Estimated by a model fitted to DFT

estimated HSE06 run on α-Al2O3, C on Al's site next to interstitial F (remark: shallow levels aren't counted) finished: position of the 0/-2 level above the VBM = 5.32 eV